crystal, symmetry, functional, room-temperature resistivity [uOhm cm]
molybdenum silicide Mo2Si, No. 140, ML-r2SCAN, 34.5
Co2Fe4S7Te, No. 74, ML-PBEsol with spin–orbit coupling, 95
scandium aluminum germanide ScAl2Ge, No. 139, ML-r2SCAN, 13.3
Co2AlB2, P4/mbm, ML-PBEsol with spin–orbit coupling, 26.2
Ho4SSb3, No. 221, ML-r2SCAN, 24.9
iron palladium, No. 129, ML-r2SCAN, 4.31
Tb2Ta2Si3Ir3Ru2, R3m, ML-r2SCAN, 102
Y-Pb compound YPb12, No. 147, ML-r2SCAN, 94